# Approximate values from a learned model (not calculations)

compound	space group	functional	result
Pd3Ir2	C2/m	ML-r2SCAN	formation energy per atom 0.1 eV atom⁻¹
Pd4PtZnI	P4/mmm	ML-r2SCAN	free-carrier plasma frequency 3.7 eV
RaSrNBr	P21	ML-HSE06	estimated E_gap 2.1 eV
Au3RhIn3Y3La8	P4/mmm	ML-r2SCAN	free-carrier plasma frequency 2.6 eV